Estimates for ideal, clean interfaces

I-42d CdGeAs2(100) on R-3 CaSnO3(01-12) / ML-predicted r2SCAN+rVV10 / work per unit area to separate the interface into two free surfaces 1.24 J/m²
P42/mnm TiO2(100)/I4/mmm Ba2PbO4(110) interface / ML-predicted r2SCAN+rVV10 / work per unit area to separate the interface into two free surfaces 1.16 J/m²
P63/mmc Tc(0001)/R-3m CuAlO2(11-20) interface / ML-predicted r2SCAN+rVV10 (remark: this method failed a lab check: work of separation) / work per unit area to separate the interface into two free surfaces 1.77 J/m²
Fm-3m HoS(100)/P63/mmc CuS(0001) interface / ML-predicted r2SCAN+rVV10 / work per unit area to separate the interface into two free surfaces 1.96 J/m²